ML-HSE06 gives the (001) surface plane of tetragonal CsIn4As3S2 (space group No. 115) (from the bulk band edges) a valence band maximum below the vacuum level of 2.4 eV. ML-HSE06 predicts that the (11-20) surface plane of rhombohedral NaCrSeS (space group No. 160) (from the bulk band edges) has a valence band maximum below the vacuum level of 5.3 eV. ML-HSE06 predicts that the (130) surface plane of orthorhombic K2Be3SiTe2S4 (space group No. 19) (from the bulk band edges) has a valence band maximum below the vacuum level of 5.5 eV. ML-HSE06 gives the (10-1) surface plane of monoclinic Sr4Cu2O7 (space group No. 14) (from the bulk band edges) a valence band maximum below the vacuum level of 4.7 eV. ML-HSE06 predicts that the (10-12) surface plane of hexagonal BaGa(BO3)F2 (space group No. 190) (from the bulk band edges) has a valence band maximum below the vacuum level of 8.8 eV. ML-HSE06 predicts that the (001) surface plane of monoclinic TeSeO (space group No. 14) (from the bulk band edges) has a valence band maximum below the vacuum level of 5.8 eV. ML-r2SCAN gives the (11-1) surface plane of monoclinic Sr3Sc2P4 (space group No. 15) (from the bulk band edges) a valence band maximum below the vacuum level of 3.5 eV. ML-r²SCAN+rVV10 gives the (10-1) surface plane of monoclinic Ag2P7 (space group No. 12) (from the bulk band edges) a valence band maximum below the vacuum level of 5.0 eV. ML-r²SCAN+rVV10 predicts that the (11-20) surface plane of rhombohedral HgAlPSe (space group No. 160) (from the bulk band edges) has a valence band maximum below the vacuum level of 5.6 eV. ML-r²SCAN+U predicts that the (210) surface plane of cubic Ba2MnTeO6 (space group No. 225) (from the bulk band edges) has a valence band maximum below the vacuum level of 3.6 eV. ML-HSE06 predicts that the (010) surface plane of triclinic CuNi2SbO6 (space group No. 1) (from the bulk band edges) has a valence band maximum below the vacuum level of 7.2 eV. ML-r2SCAN predicts that the (20-1) surface plane of monoclinic Cs3IrF6 (space group No. 12) (from the bulk band edges) has a valence band maximum below the vacuum level of 3.8 eV. ML-HSE06 gives the (010) surface plane of monoclinic Y(TiO3)F (space group No. 11) (from the bulk band edges) a valence band maximum below the vacuum level of 8.2 eV. ML-r²SCAN+rVV10 predicts that the (100) surface plane of orthorhombic K2MnBi (space group No. 63) (from the bulk band edges) has a valence band maximum below the vacuum level of 1.9 eV. ML-HSE06 predicts that the (111) surface of Na4HgTe2 (space group P4/mmm) (from the bulk band edges) has a valence band maximum below the vacuum level of 4.0 eV. ML-r2SCAN predicts that the (011) surface plane of triclinic Li20Ca10Mg5Ti4Ge6N30 (space group No. 2) (from the bulk band edges) has a valence band maximum below the vacuum level of 3.6 eV. ML-HSE06 gives the (110) surface plane of tetragonal MgTe3O8 (space group No. 84) (from the bulk band edges) a valence band maximum below the vacuum level of 6.6 eV. ML-r2SCAN predicts that the (0001) surface plane of rhombohedral ZnHf4(SbO4)6 (space group No. 148) (from the bulk band edges) has a valence band maximum below the vacuum level of 7.9 eV. ML-HSE06 predicts that the (100) surface plane of triclinic BiZn2NbO6 (space group No. 2) (from the bulk band edges) has a valence band maximum below the vacuum level of 6.6 eV. ML-HSE06 gives the (1-11) surface plane of triclinic Hf2Zr2V2O13 (space group No. 2) (from the bulk band edges) a valence band maximum below the vacuum level of 8.5 eV. ML-r2SCAN predicts that the (0001) surface plane of trigonal Na2GeTeO6 (space group No. 163) (from the bulk band edges) has a valence band maximum below the vacuum level of 5.2 eV. ML-r2SCAN predicts that the (100) surface plane of triclinic CaSnF6 (space group No. 2) (from the bulk band edges) has a valence band maximum below the vacuum level of 10.5 eV. ML-HSE06 predicts that the (111) surface plane of cubic Ni6TiO8 (space group No. 225) (from the bulk band edges) has a valence band maximum below the vacuum level of 5.7 eV. ML-r2SCAN gives the (110) surface plane of half-Heusler HfPtSn (from the bulk band edges) a valence band maximum below the vacuum level of 4.7 eV. ML-r2SCAN gives the (112) surface of Mg3Al3GeB3O14 (space group C2) (from the bulk band edges) a valence band maximum below the vacuum level of 7.7 eV. ML-HSE06 predicts that the (001) surface plane of monoclinic Y2Ge2O7 (yttrium pyrogermanate) (space group No. 11) (from the bulk band edges) has a valence band maximum below the vacuum level of 7.6 eV. ML-r²SCAN+rVV10 gives the (110) surface of NH4In4IBr4 (space group P-4) (from the bulk band edges) a valence band maximum below the vacuum level of 5.6 eV. ML-HSE06 predicts that the (10-1) surface plane of triclinic Ta2In2FeWF18 (space group No. 2) (from the bulk band edges) has a valence band maximum below the vacuum level of 6.2 eV. ML-HSE06 predicts that the (101) surface plane of monoclinic C10H9ClN2O4 (space group No. 4) (from the bulk band edges) has a valence band maximum below the vacuum level of 6.6 eV. ML-r2SCAN gives the (10-11) surface of Ca6Sn2O7F2 (space group P-3) (from the bulk band edges) a valence band maximum below the vacuum level of 4.3 eV. ML-r²SCAN+rVV10 gives the (001) surface of Na3La3Po4Te2 (space group P-1) (from the bulk band edges) a valence band maximum below the vacuum level of 4.1 eV. ML-HSE06 gives the (110) surface plane of monoclinic MoPO4·H2O (space group No. 15) (from the bulk band edges) a valence band maximum below the vacuum level of 6.7 eV.